Estimates, from a fitted model

compound | ML-estimated band gap [eV]
KInCl₄ (space group P2₁/c) 4.76
MnSb2Se3.68S0.32 0.75
Mg₃PO₄F₃ 8.64
Zn2InSbO6 3.27
HgBr₀.₈I₀.₂Cl 3.24
RbSn₂BiSe₆ 1.28
La₃W(BrO₂)₃ 3.58
KSb₃P₂S₁₀ 2.22
Cs0.9K0.1Na2H4Cl3O2 6.38
RbBi2Ag3Te5 0.37
Cd12Ge17(Ga4O29)2 3.99
Ba₄YO(GaO₃)₃ 4.69
Sm₀.₈₉Dy₀.₁₁TaO₄ 4.82
Na₂Cd₃(SO₃)₄ 4.85
Rb₃Bi₂F₉ (space group Pnma) 4.77
Co₂AsCl₀.₉₈Br₀.₀₂O₄ 3.33
RbTb₂Ag₃Se₅ (space group Cmcm) 1.74
CoGa1.8In0.2S4 1.98
Co0.95Cr0.05GeSe3 1.21
Tl₄EuS₃ (space group P4/ncc) 1.09
Tb₂BaS₄ 2.77
ZnInAsSe₅ 1.70
CuTe₃Pd₉O₁₉ 1.51
Sr2GeTe2S2 1.49